# Output of a DFT surrogate (not calculations)

When a-Zn49Ge24Sb27 (at.%) is calculated with ML-r²SCAN+rVV10 (remark: a learned potential made the glass), the elastic modulus (E) is 52.7 GPa.